Ta<sub>2</sub>C(01−11) covered by Ti(0001); ML-r²SCAN+rVV10 (remark: this method failed a lab check); work of separation: 4.61 J/m²
Mo<sub>2</sub>B(101) covered by Au(111); ML-r²SCAN+rVV10 (remark: this method failed a lab check); work of separation: 3.34 J/m²
KBr(001) covered by Cu<sub>3</sub>Au(111); ML-r²SCAN+rVV10 (remark: this method failed a lab check); work of separation: 0.42 J/m²
NiGe(210) covered by Mg(0001); ML-r²SCAN+rVV10 (remark: this method failed a lab check); work of separation: 1.89 J/m²